Machine-learning estimates, not calculations

Formula, Theory, Remark, Work of separation [J/m²]
cubic LaH₂(111)/cubic NaBr(100) stack, ML-predicted r²SCAN+rVV10, this method failed a lab check: work of separation, 0.37